crystal  space group  case  theory  remark  result
trigonal Sr7AgGa5Se15  P31c  neutral v_Se, in the selenium-rich limit  ML-r2SCAN+rVV10  -  defect formation energy 1.91 eV
trigonal Pt6Cu2Ga(2-1-11)  P-31m  -  ML-DFT-r2SCAN  -  energy of hydrogen adsorption with the regularized-restored SCAN (r²SCAN) functional -0.64 eV
film of B1 HoN(100) on hexagonal CdO(10-10)  -  -  ML-r2SCAN+rVV10 with HSE06 band edges  4f levels left out  Ev(HoN) - Ev(CdO) 1.51 eV
tetragonal RbTcF8  P4/nmm  neutral v_Rb, in the rubidium-rich limit  ML-DFT-r2SCAN  -  defect formation energy 7.53 eV
crystalline HfNbN2 gate on a-HfSiO4  -  -  ML-DFT-r2SCAN  a learned potential made the glass; this method failed a lab check  effective metal work function 4.84 eV
hexagonal HgNiO2  P63/mmc  -  ML-r2SCAN+U  -  static k value 10.2
rhombohedral MgPdF4  R-3  -  ML-DFT-r2SCAN  -  effective mass of holes 11.6 m0
cubic InGe14Bi(110)  F-43m  -  ML-DFT-r2SCAN  -  surface energy 0.84 J m⁻²
tetragonal Nb4VFe  P4/mmm  -  ML-DFT-r2SCAN  -  free-carrier plasma frequency 5.18 eV
tetragonal La2Mo2O7  I41/a  -  ML-r2SCAN+U  without LO-TO splitting  maximum zone-center phonon frequency (no LO-TO splitting) 681 cm-1
hexagonal ZnO(10-10) on top of D8m W5Si3(100)  -  -  ML-r2SCAN+rVV10  this method failed a lab check  work of separation 2.02 J m⁻²
LuNiZnAl2  I-4m2  -  ML-DFT-r2SCAN  -  formation energy from the elements -0.45 eV/atom